Values estimated by a neural network for known or invented materials (not simulated directly)

Formula  Functional  Remark  Result
IrSn2 on ZnTe(001)  ML-r2SCAN with HSE06 band edges  this method failed a lab check  Φ_Bn 1.29 eV
In0.25Ga0.75As0.75Sb0.25/InGaAs (37.5% In) interface, coherently strained to (001)-oriented GaSb  ML-HSE06 with spin–orbit coupling  this method failed a lab check  band offset CBM(In0.375Ga0.625As) − CBM(In0.25Ga0.75As0.75Sb0.25) -0.11 eV